Surrogate-model predictions for known or invented materials (not simulated directly).

compound; space group; functional; result
monoclinic ZrTi2Zn3Te3O6; Cm; ML-r2SCAN shifted to the HSE06 gap; Abbe number 8.3
orthorhombic Rb2GeO3; Cmcm; ML-hybrid DFT (HSE06); predicted least direct gap with spin-orbit coupling 4.93 eV
Nb2Ir2InBi; I-42d; ML-DFT (r2SCAN); isochoric specific heat at 298 K 0.159 J/(g K)
trigonal SnGe2Br6; P-3m1; ML-r2SCAN+rVV10 shifted to the HSE06 gap; refractive index at long wavelengths 2.39